Approximate values from a learned model for known or invented materials:

L12 NbRh3 (110) on top of trigonal SnSe2 (0001) | ML-r2SCAN+rVV10 (remark: this method failed a lab check) | work of separation: 2.94 J/m²
LaPtCu4 (space group P-6m2), Va(La)^0 defect, La-rich | ML-DFT (r2SCAN) | defect formation energy: 3.47 eV
Y2W4O15 (space group P21/c) | ML-DFT (r2SCAN) | compression modulus: 41.7 GPa
non-crystalline Al0.69Si0.31O0.48N0.783 | ML-r2SCAN+rVV10 (remark: a learned potential made the glass) | per-atom formation energy: -1.93 eV per atom
BaMg2Pb2 (space group P4/nmm) | ML-DFT (r2SCAN) | electron-phonon resistivity at 300 K: 27.4 uOhm cm
ZrNi7Bi4O15 (space group P-1) | ML-hybrid DFT (HSE06) | predicted energy gap: 3.17 eV
manganese disulfide (space group P-1) | ML-r2SCAN+rVV10, quasi-harmonic to first order | average linear CTE at 300 K (r2SCAN): 11.7 ppm/°C
K2ZnV2O7(111) slab (space group P-421m) | ML-r2SCAN+U | specific surface energy: 0.46 J/m²
CaTe2O5(110) slab (space group P42/mnm), from the bulk band edges | ML-DFT (r2SCAN) | VBM depth below vacuum: 6.63 eV
Co (0001) bonded to CaF2 (110) | ML-r2SCAN+rVV10 with HSE06 band edges | Ec − EF at the interface: 4.28 eV
Ti2VGa (space group P4/mmm) | ML-DFT (r2SCAN) | ΔHf: -0.31 eV per atom
I41/amd Zr9S2(001) on P21/m HfS3(001) | ML-r2SCAN+rVV10 with HSE06 band edges (remark: this method failed a lab check) | Ec − EF at the interface: 0.04 eV
GdB2–Ge (111) interface | ML-DFT (r2SCAN) | interfacial energy γ: 0.26 J/m²
K5InW4O16 (space group C2/c), Va(O)^0 defect, O-rich | ML-DFT (r2SCAN) | defect formation energy: 4.56 eV
Li2RuAl (space group I4/mmm) | ML-DFT (r2SCAN) | plasma frequency ωp: 5.31 eV
Ca6Ga2Ag2Au5 (space group Cmcm) | ML-DFT (r2SCAN) | ΔHf: -0.68 eV per atom
CuScRe2O8(24-1) slab (space group C2/c) | ML-DFT (r2SCAN) | VBM depth below vacuum: 5.50 eV
Rb2TeSi4O12 (space group P-1) | ML-DFT (r2SCAN) | compression modulus: 61 GPa
VIn2Te2S4(01-1) slab (space group P-1) | ML-DFT (r2SCAN) | specific surface energy: 0.15 J/m²
a-HfO2 with a crystalline W3MoC4 metal gate | ML-DFT (r2SCAN) (remark: a learned potential made the glass; this method failed a lab check) | effective work function: 4.24 eV
Mn3In2Cl8 (space group R-3m) | ML-r2SCAN+U+rVV10 | ΔHf: -1.39 eV per atom
La3Pt8Cu(21-31) slab (space group R3m) | ML-DFT-PBEsol | workfunction: 3.78 eV
non-crystalline (Al2O3)0.493(GeO2)0.299(ZrO2)0.209 | ML-r2SCAN+rVV10 (remark: a learned potential made the glass) | per-atom formation energy: -2.95 eV per atom
Si in hcp Co at 900 K | ML-DFT (r2SCAN) | ΔG_seg at grain boundaries: -0.25 eV
orthorhombic OsP2 (010) on top of trigonal GaPO4 (0001) | ML-r2SCAN+rVV10 (remark: this method failed a lab check) | work of separation: 1.45 J/m²
Al2SeTe2 (space group I41md) | ML-DFT (r2SCAN) | r2SCAN-BTE orientationally averaged lattice thermal conductivity at 300 K in the isotopically pure limit: 2.20 W/(m·K)
amorphous SiO2/HfO2 with an oxide layer of 50% Li and 50% Th | ML-DFT (r2SCAN) (remark: a learned potential made the glass; this method failed a lab check; the HfO2 is largely crystalline) | threshold voltage shift: -0.705 V
Sr4Rh (space group Fdd2) | ML-DFT (r2SCAN) | plasma frequency ωp: 2.19 eV
MnZn3CuAu4 (space group C2/m) | ML-hybrid DFT (HSE06) | predicted energy gap: 0.00 eV
LiBaTaReO6 (space group F-43m), (110) surface | ML-DFT (r2SCAN) | specific surface energy: 1.37 J/m²
Rb2Sc2SnPbCl12 (space group Cm) | ML-r2SCAN+rVV10 | predicted energy gap: 3.38 eV
bismuth-II, dilute Cu dopant | ML-r2SCAN+rVV10 | ΔH_sol (elemental solute reference): 1.14 eV